Estimates from a network trained on simulations for real and hypothetical materials (not calculations).

Calculations on a neutral vacancy on the copper sublattice (V_Cu) in Hf3Mn2Cu [P4/mmm] (Cu-rich chemical potentials) with ML-r2SCAN yield an E_f of 1.3 eV. With ML-r2SCAN, we obtain for a neutral vacancy on the molybdenum sublattice (V_Mo) in Mo3Co4 [R-3] (Mo-rich chemical potentials) an E_f of 2.2 eV. With ML-r2SCAN+rVV10, we obtain for a neutral vacancy on the tellurium sublattice (V_Te) in Gd3YTe4S2 [R-3m] (Te-rich chemical potentials) an E_f of 3.4 eV. Calculations on a neutral vacancy on the silver sublattice (V_Ag) in Ag2SiTeS2 [Cc] (Ag-rich chemical potentials) with ML-r2SCAN+rVV10 yield an E_f of 0.5 eV.